Values estimated by a neural network for known or invented materials (not calculations)

## Y₂Mg₃Bi₄Ir₃O₁₈ [P2₁/m, monoclinic]
ML-HSE06 results
static dielectric constant: 24.7

## Na₂PdS₂ [Cmc2₁, orthorhombic]
ML-r2SCAN+rVV10 results
static dielectric constant: 10.8

## kesterite Ag₂ZnGeSe₄
ML-r2SCAN results
static dielectric constant: 11.2

## K2Pb2S3 [I213]
ML-r2SCAN results
static dielectric constant: 12.7

## Rb₉Al₄Ge₂Bi₆P₃ [R-3, rhombohedral]
ML-r2SCAN and r2SCAN+rVV10 results
static dielectric constant: 11.4

## CuScHfS₄ [Imma, orthorhombic]
ML-r2SCAN and r2SCAN+rVV10 results
static dielectric constant: 22.5

## AgBi(CO3)2 [C2/c]
ML-r2SCAN results
static dielectric constant: 17.2

## HoWB₄ [Pbam, orthorhombic]
ML-r2SCAN results
static dielectric constant: 34.8

## SrCeO3 [Pnma]
ML-r2SCAN results
static dielectric constant: 28.0

## Li₃GdS₃ [P-31m, trigonal]
ML-r2SCAN and r2SCAN+rVV10 results
static dielectric constant: 11.0

## AcHfF₇ [P2₁, monoclinic]
ML-r2SCAN results
static dielectric constant: 7.3

## Sb₂MgPtO₆ [Pbcn, orthorhombic]
ML-r2SCAN results
static dielectric constant: 14.9

## Ac₂O₂(CN₂) [P-3m1, trigonal]
ML-r2SCAN results
static dielectric constant: 11.5

## HoBe8Zn2BS13 [P1]
ML-r2SCAN results
static dielectric constant: 9.7

## MgB₂Se₄ [P-43m, cubic]
ML-r2SCAN and r2SCAN+rVV10 results
static dielectric constant: 8.4

## K₂Mo₃Se₄ [Pm-3m, cubic]
ML-HSE06 results
static dielectric constant: 11.6

## Ti7RuSi8O28 [P1]
ML-r2SCAN results
static dielectric constant: 11.4

## Y₆MgSi₂Se₁₄ [P3, trigonal]
ML-r2SCAN and r2SCAN+rVV10 results
static dielectric constant: 17.1

## Rb₇Hf₄PdF₂₅ [P4/nmm, tetragonal]
ML-r2SCAN and HSE06 results
static dielectric constant: 7.4

## C₁₆H₁₅NOS [Cc, monoclinic]
ML-r2SCAN results
static dielectric constant: 3.87

## SrIn₂O₄ [P6₃, hexagonal]
ML-r2SCAN results
static dielectric constant: 11.1

## FeGe₂O₄ [P4₁22, tetragonal]
ML-r2SCAN+U, with HSE06's ε∞ results
static dielectric constant: 15.1

## Zn3(AsO4)2·8H2O [C2/m]
ML-r2SCAN and r2SCAN+rVV10 results
static dielectric constant: 6.6

## Ag₂Hg₂SiSe₃S₂ [P2₁, monoclinic]
ML-r2SCAN and r2SCAN+rVV10 results
static dielectric constant: 16.5

## Bi₂NiGeO₆ [Pc, monoclinic]
ML-r2SCAN results
static dielectric constant: 39.3

## EuSO₄ [I4₁/amd, tetragonal]
ML-PBEsol+U results
static dielectric constant: 7.5

## Rb2TeI6 [I4/m]
ML-r2SCAN and r2SCAN+rVV10 results
static dielectric constant: 10.3

## Mn₂V₂Hg₃Se₄O₆ [P-1, triclinic]
ML-r2SCAN+U and HSE06 results
static dielectric constant: 14.4

## Lu₂NiGeO₆ [R-3, rhombohedral]
ML-r2SCAN+U and HSE06 results
static dielectric constant: 17.3

## Ge2Sb2Se5 [P222]
ML-r2SCAN and HSE06 results
static dielectric constant: 36.4

## Ag₂Ga₂Te₃S [C2, monoclinic]
ML-r2SCAN and r2SCAN+rVV10 results
static dielectric constant: 11.5

## La₂SbAsP₂ [F-43m, cubic]
ML-r2SCAN results
static dielectric constant: 30.8